Approximate values from a learned model for known or invented materials (not calculations):

[ML-r2SCAN with HSE06 band edges] V3Ir on GaP(001) (remark: this method failed a lab check): n-type Schottky barrier height = 1.2 eV
[ML-r2SCAN with HSE06 band edges] diamond(001) covered by Ti3Pd5 (remark: this method failed a lab check): n-type Schottky barrier height = 3.9 eV